Machine-learning estimates, not calculations

film of TiIr3(100) on ilmenite-type CaSnO3(10-14) / ML-estimated r²SCAN+rVV10 (remark: this method failed a lab check: work of separation) / work of separation 2.66 J/m²